{"compound": "KBaNbSe4", "space_group": "P2_1/m", "method": "ML-r2SCAN+rVV10", "remark": "without LO-TO splitting", "maximum zone-center phonon frequency (no LO-TO splitting) [cm⁻¹]": 332}
{"compound": "La3In3Bi4", "space_group": "I-43d", "system": "In self-interstitial (In_i)", "method": "ML-DD-RSH-CAM", "remark": "further charges may be stable", "(+/0) level relative to the valence band maximum [eV]": 0.52}
{"compound": "AlGaSb2 (110) covered by TiRe", "method": "ML-DFT-r2SCAN", "interface energy E_int [J/m^2]": 0.45}
{"compound": "a-Al-Li-Nb-Si-O (cation ratio Al:Li:Nb:Si = 78:12:7:3)", "method": "ML-r2SCAN+rVV10", "remark": "a learned potential made the glass", "modulus of elasticity [GPa]": 139}
{"compound": "KPSeS2", "space_group": "Immm", "method": "ML-r2SCAN+rVV10", "mh* [m0]": 1.12}
{"compound": "amorphous Al2O3–largely disordered NbPt interface, with 4.5 interfacial O atoms per nm²", "method": "ML-DFT-r2SCAN", "remark": "a learned potential made the glass; this method failed a lab check", "WF_eff [eV]": 4.71}
{"compound": "amorphous HfO2–crystalline W3Ir interface, with 4.5 interfacial O atoms per nm²", "method": "ML-DFT-r2SCAN", "remark": "a learned potential made the glass; this method failed a lab check", "WF_eff [eV]": 4.54}
{"compound": "GaAs/In0.5625Al0.1875Ga0.25As on GaAs(110)", "method": "ML-HSE06+SOC", "remark": "this method failed a lab check", "conduction band offset Ec(In0.5625Al0.1875Ga0.25As) − Ec(GaAs) [eV]": -0.17}
{"compound": "cubic Fe (110)/fluorite CaF2 (111) interface", "method": "ML-r2SCAN+rVV10", "remark": "this method failed a lab check", "interface separation energy [J/m^2]": 0.56}
{"compound": "Ag2VO2(AsO4)", "space_group": "P-1", "system": "substitutional Mo on the vanadium site (Mo_V)", "method": "ML-DD-RSH-CAM", "remark": "further charges may be stable", "(+/0) level relative to the valence band maximum [eV]": 2.01}
{"compound": "Rb2PaF4Cl2", "space_group": "C2/m", "method": "ML-r2SCAN+rVV10", "me* [m0]": 8.9}
{"compound": "Be2Ga3As3Te2", "space_group": "Imm2", "system": "(0 1 0)-oriented surface", "method": "an ML model of the study of adsorption in HSE06 (starting from r2SCAN's structures)", "HSE06 adsorption energy of H [eV]": 0.60}